ML estimates for possibly hypothetical materials (not simulated directly):

[ML-r²SCAN] Lu3NbO7 (#20): elastic modulus c33 = 320 GPa
[ML-r²SCAN] Pt5ZnAl2 (I4/mmm): elastic modulus c33 = 281 GPa
[ML-r²SCAN] K14Cd9Tl21 (#189): elastic modulus c33 = 36 GPa
[ML-r2SCAN+U] SrFe2(TaO4)2 (#14): elastic modulus c33 = 186 GPa
[ML-r2SCAN+U] ZnMnS2 (#122): elastic modulus c33 = 93 GPa
[ML-r²SCAN] Co3TiSb2As2 (#156): elastic modulus c33 = 192 GPa
[ML-r²SCAN] Ti2W3Fe4 (#164): elastic modulus c33 = 341 GPa
[ML-r²SCAN] ZnGa2Pd3Au18 (#174): elastic modulus c33 = 171 GPa